Machine-learning estimates, not calculations

{"formula": "α-quartz SiO2", "case": "nearest-neighbor pair of substitutional Hf on the Si sublattice and Ba substituting for Si", "xc": "ML-HSE06", "complex binding energy for total charge +1 [eV]": 0.92}
{"formula": "diamond cubic Si", "sg": "Fd-3m", "case": "Se on Si's site next to interstitial Cu", "xc": "ML-HSE06", "binding energy of the pair in charge state +2 [eV]": -0.14}